Properties predicted by machine learning for known or invented materials (not calculations):

compound & symmetry & case & functional & remark & result \\
\hline
LiAc4AgO8 & Cmmm & - & ML-r²SCAN & - & conduction-band effective mass 1.08 m0 \\
B-Y-O glass (cation ratio B:Y = 94:6) & - & - & ML-r2SCAN with HSE06's shift & a learned potential made the glass; this method failed a lab check & predicted Tauc-plot optical bandgap 7.41 eV \\
MnFe$_{7}$Si$_{4}$ & Pmmm & - & ML-r²SCAN & - & predicted bandgap 0.00 eV \\
non-crystalline Al-Zr (33 at.% Zr, balance Al, 2.467 g/cm3) & - & - & ML-r2SCAN+rVV10 & a learned potential made the glass & E$_{form}$ -0.17 eV per atom \\
In$_{2}$V$_{2}$O$_{7}$ & P$\bar{1}$ & (01$\bar{1}$)-oriented surface, from the bulk band edges & ML-r2SCAN+U & - & VBM depth below vacuum 5.53 eV \\
Fe$_{2}$PtGe & F$\bar{4}$3m & (110)-oriented surface & ML-r²SCAN & - & surface energy per unit area 1.34 J/m2 \\
crystalline Mo$_{3}$VC$_{4}$ on top of ZrO$_{2}$, with 4.5 interfacial O atoms per nm² & - & - & ML-r²SCAN & a learned potential made the glass & ideal work of separation with unrelaxed surfaces 3.17 J/m2 \\
Rh(001) on IrSi(010) (MnP structure) & - & - & ML-r2SCAN+rVV10 & this method failed a lab check & W$_{sep}$ 4.80 J/m2 \\